Machine-learning estimates for known or invented materials (not first-principles results):

Task: estimate the ML-r²SCAN+rVV10 result for triclinic Be<sub>2</sub>In<sub>2</sub>Al<sub>2</sub>SeS<sub>7</sub> in P1, no. 1.
Answer: electron band mass 0.38 m_e

Q: What does ML-r2SCAN give for tetragonal LiZnBe<sub>5</sub>BO<sub>8</sub> in P-42m, no. 111?
A: The electron band mass is 0.57 m_e.

Task: estimate the ML-r2SCAN result for monoclinic Rb<sub>3</sub>K<sub>2</sub>NpO<sub>6</sub> in C2/m, no. 12.
Answer: electron band mass 40 m_e

Q: What does ML-r2SCAN give for monoclinic Rb<sub>3</sub>Mn<sub>2</sub>PaO<sub>8</sub> in C2, no. 5?
A: The electron band mass is 5.8 m_e.

Q: What does ML-r2SCAN give for Na2Si3As2H13 in P213?
A: The electron band mass is 1.96 m_e.

Q: What does ML-r²SCAN+rVV10 give for RbAlP2Se7 in C2?
A: The electron band mass is 0.68 m_e.

Task: estimate the ML-r²SCAN+rVV10 result for trigonal SrBiInCl<sub>6</sub> in P-31c, no. 163.
Answer: electron band mass 1.12 m_e

Task: estimate the ML-r²SCAN+rVV10 result for monoclinic PtSiS<sub>3</sub> in C2/m, no. 12.
Answer: electron band mass 0.52 m_e

Q: What does ML-r2SCAN give for orthorhombic B<sub>11</sub>C<sub>12</sub>N<sub>9</sub> in Fmm2, no. 42?
A: The electron band mass is 0.46 m_e.

Q: What does ML-r²SCAN+rVV10 give for monoclinic Li<sub>6</sub>TlInF<sub>12</sub> in C2/m, no. 12?
A: The electron band mass is 1.06 m_e.

Task: estimate the ML-r²SCAN+rVV10 result for monoclinic ScSbSe<sub>3</sub> in P2<sub>1</sub>/c, no. 14.
Answer: electron band mass 0.77 m_e

Task: estimate the ML-r²SCAN+rVV10 result for orthorhombic BaNiLaSe<sub>3</sub> in Cmcm, no. 63.
Answer: electron band mass 3.1 m_e

Task: estimate the ML-r²SCAN+rVV10 result for cubic K<sub>2</sub>SeBr<sub>6</sub> in Fm-3m, no. 225.
Answer: electron band mass 0.35 m_e

Q: What does ML-r²SCAN+rVV10 give for tetragonal NaCa<sub>2</sub>Al<sub>4</sub>(CO<sub>3</sub>)<sub>4</sub>(OH)<sub>8</sub>Cl in P4/nmm, no. 129?
A: The electron band mass is 0.63 m_e.

Q: What does ML-r²SCAN+U give for monoclinic FeTaO<sub>3</sub> in P2<sub>1</sub>/c, no. 14?
A: The electron band mass is 4.6 m_e.

Task: estimate the ML-r²SCAN+U result for monoclinic CePO<sub>3</sub> in P2<sub>1</sub>/m, no. 11.
Answer: electron band mass 21.9 m_e